Machine-learning estimates, not calculations

## Pm-3m YPt3(110) on Fm-3m Ni(100)
ML-predicted r2SCAN+rVV10 results
separation work: 4.03 J m⁻²

## fcc Au(100) covered by cubic LaH2(111)
ML-predicted r2SCAN+rVV10 results
separation work: 2.43 J m⁻²

## tetragonal Ba2ZrO4(001) covered by tetragonal HgCdTe2(001) [zincblende (100)]
ML-predicted r2SCAN+rVV10 results
separation work: 0.41 J m⁻²

## hexagonal Ru7B3(0001) covered by cubic Nb3Sn(111)
ML-predicted r2SCAN+rVV10 results
separation work: 5.46 J m⁻²

## Pm-3m PrCd(110) on Cmcm ZrSi2(021)
ML-predicted r2SCAN+rVV10 results
separation work: 2.33 J m⁻²

## Pm-3m PrMg(100) on Fddd TiGe2(111)
ML-predicted r2SCAN+rVV10 results
separation work: 2.5 J m⁻²

## LiTaO3(11−20) with an Os(0001) overlayer
ML-predicted r2SCAN+rVV10 results
remark: this method failed a lab check: a work of adhesion's change between two substrates
ideal work of separation (W_sep): 1.6 J m⁻²

## Sc2Si2O7(110) with an Al(001) overlayer
ML-predicted r2SCAN+rVV10 results
remark: this method failed a lab check: a work of adhesion's change between two substrates
ideal work of separation (W_sep): 0.65 J m⁻²

## tetragonal NiF2(110) covered by cubic TiN(100)
ML-predicted r2SCAN+rVV10 results
remark: this method failed a lab check: work of separation
separation work: 0.92 J m⁻²

## ferroelectric orthorhombic ZrO2(100) covered by cubic PtAl(110)
ML-predicted r2SCAN+rVV10 results
remark: this method failed a lab check: work of separation
separation work: 1.6 J m⁻²

## half-Heusler NbFeSb(100) covered by cubic ScS(100)
ML-predicted r2SCAN+rVV10 results
remark: this method failed a lab check: work of separation
separation work: 1.74 J m⁻²

## orthorhombic Sc2Se3(001) covered by B2 ErMg(100)
ML-predicted r2SCAN+rVV10 results
remark: this method failed a lab check: work of separation
separation work: 2.02 J m⁻²

## Ta2O5(111) with a Bi(0001) overlayer
ML-predicted r2SCAN+rVV10 results
remark: this method failed a lab check: a work of adhesion's change between two substrates
ideal work of separation (W_sep): 0.32 J m⁻²

## hexagonal Ti2AlC(0001) covered by cubic YZn(111)
ML-predicted r2SCAN+rVV10 results
separation work: 3.18 J m⁻²

## NaF(110) with an Au(001) overlayer
ML-predicted r2SCAN+rVV10 results
remark: this method failed a lab check: a work of adhesion's change between two substrates
ideal work of separation (W_sep): 0.5 J m⁻²

## trigonal MgBr2(0001) covered by D03 Fe3Si(111)
ML-predicted r2SCAN+rVV10 results
remark: this method failed a lab check: work of separation
separation work: 0.35 J m⁻²

## Al(001) on TaB(101) (CrB structure)
ML-predicted r2SCAN+rVV10 results
remark: this method has passed no lab check, and failed one on pairs that react
ideal work of separation (W_sep): 3.11 J m⁻²

## orthorhombic Pd2B(110) covered by NiAs-type RhTe(10-10)
ML-predicted r2SCAN+rVV10 results
separation work: 1.47 J m⁻²

## CsCl-type TbZn(110) covered by orthorhombic Pt3Ge2(100)
ML-predicted r2SCAN+rVV10 results
separation work: 3.43 J m⁻²

## rhombohedral SbI3(01-12) covered by L10 MnPt(110)
ML-predicted r2SCAN+rVV10 results
remark: this method failed a lab check: work of separation
separation work: 1.25 J m⁻²

## scheelite-type HfGeO4(001) covered by TiSi2(010) (Cmcm)
ML-predicted r2SCAN+rVV10 results
remark: this method failed a lab check: work of separation
separation work: 2.3 J m⁻²

## tetragonal SnO2(101) covered by orthorhombic RuGa2(010)
ML-predicted r2SCAN+rVV10 results
separation work: 1.72 J m⁻²

## InSe(0001) (P-6m2) covered by monoclinic In6S7(101)
ML-predicted r2SCAN+rVV10 results
separation work: 0.24 J m⁻²

## orthorhombic SrCaSi(100) covered by CaFe2O4-type SrY2O4(001)
ML-predicted r2SCAN+rVV10 results
separation work: 0.91 J m⁻²